Rh4 Ta1 Zr3 (space group P4/mmm, No. 123)
functional: ML-r2SCAN meta-GGA
elastic constant (C66): 40.3 GPa

Nb4MoAs4 (space group I4/m)
functional: ML-r2SCAN meta-GGA
elastic constant (C66): 100.3 GPa

Cr1 O8 S1 Ti1 (space group P1, No. 1)
functional: ML-r2SCAN meta-GGA
elastic constant (C66): 20.3 GPa

GdTcN2 (space group Pnma)
functional: ML-r2SCAN meta-GGA
elastic constant (C66): 122.1 GPa

Ti1 V2 (space group Fmmm, No. 69)
functional: ML-r2SCAN meta-GGA
elastic constant (C66): 47.2 GPa

TiZr2 (space group Pnma)
functional: ML-r2SCAN meta-GGA
elastic constant (C66): 43.7 GPa

Co1 Gd1 Re1 (space group Imma, No. 74)
functional: ML-r2SCAN meta-GGA
elastic constant (C66): 40.3 GPa

Ag1 Ga3 Pd1 (space group I4mm, No. 107)
functional: ML-r2SCAN meta-GGA
elastic constant (C66): 34.0 GPa

Ge2 In1 O5 Ti1 (space group Cmc2$_{1}$, No. 36)
functional: ML-r2SCAN meta-GGA
elastic constant (C66): 38.8 GPa

Al5 Ir6 Sr1 (space group Cmmm, No. 65)
functional: ML-r2SCAN meta-GGA
elastic constant (C66): 97.1 GPa

O8 Ru1 Si3 (space group Immm, No. 71)
functional: ML-r2SCAN meta-GGA
elastic constant (C66): 126.8 GPa

In4 Ir3 Pt1 (space group P4/mmm, No. 123)
functional: ML-r2SCAN meta-GGA
elastic constant (C66): 66.0 GPa

Ir1 P2 Rh1 Sr2 (space group P-4m2, No. 115)
functional: ML-r²SCAN+rVV10
elastic constant (C66): 83.1 GPa

Al1 Rh4 Y3 (space group I4/mmm, No. 139)
functional: ML-r2SCAN meta-GGA
elastic constant (C66): 41.8 GPa

LaMg2Si2 (space group I4/mmm)
functional: ML-r2SCAN meta-GGA
elastic constant (C66): 52.9 GPa

Ca2 Pd2 Zn3 (space group C2/m, No. 12)
functional: ML-r2SCAN meta-GGA
elastic constant (C66): 25.0 GPa

Ba2 Bi3 Mg2 Pd1 Zn2 (space group I4mm, No. 107)
functional: ML-r2SCAN meta-GGA
elastic constant (C66): 23.9 GPa

C13H12CuN3O3 (space group P-1)
functional: ML-r²SCAN+rVV10
elastic constant (C66): 7.2 GPa

ScMn2BeGa (space group Cmcm)
functional: ML-r2SCAN meta-GGA
elastic constant (C66): 71.5 GPa

Ag7 Au6 In10 Y3 Zn3 (space group Cm, No. 8)
functional: ML-r2SCAN meta-GGA
elastic constant (C66): 28.2 GPa

Ca1 Co3 Ru2 (space group P4/mmm, No. 123)
functional: ML-r2SCAN meta-GGA
elastic constant (C66): 71.2 GPa

Eu1 Os1 Si2 (space group Cmcm, No. 63)
functional: ML-r2SCAN meta-GGA
elastic constant (C66): 47.6 GPa

Cr1 Ru1 (space group Cmme, No. 67)
functional: ML-r2SCAN meta-GGA
elastic constant (C66): 103.1 GPa

In1 Ni2 S1 Se2 (space group Cc, No. 9)
functional: ML-r2SCAN meta-GGA
elastic constant (C66): 25.7 GPa

Ca1 Cd2 O3 (space group Cc, No. 9)
functional: ML-r2SCAN meta-GGA
elastic constant (C66): 15.3 GPa

Co1 Ru2 Sc3 (space group Cmmm, No. 65)
functional: ML-r2SCAN meta-GGA
elastic constant (C66): 52.6 GPa

Mo2 Ni3 Pd3 W1 (space group Pbcm, No. 57)
functional: ML-r2SCAN meta-GGA
elastic constant (C66): 119.7 GPa

Dy7Mn2SnB7S25 (space group Pna21)
functional: ML-r2SCAN meta-GGA
elastic constant (C66): 35.6 GPa

Ag2 La1 Pt1 (space group Cmcm, No. 63)
functional: ML-r2SCAN meta-GGA
elastic constant (C66): 24.4 GPa

NdMg3Ge4Ru4 (space group P4/nmm)
functional: ML-r2SCAN meta-GGA
elastic constant (C66): 94.0 GPa

Al3 Nb4 W1 (space group I4/mcm, No. 140)
functional: ML-r2SCAN meta-GGA
elastic constant (C66): 94.9 GPa

Ir1 Ni1 Ta4 (space group I422, No. 97)
functional: ML-r2SCAN meta-GGA
elastic constant (C66): 90.9 GPa